Surrogate-model predictions

Q: What does ML-predicted HSE06 hybrid DFT give for the (Ca_Hf + Na_i) complex in monoclinic hafnia (P21/c) (remark: shallow levels aren't counted)?
A: The transition level above valence band (+1/-1) is 0.96 eV.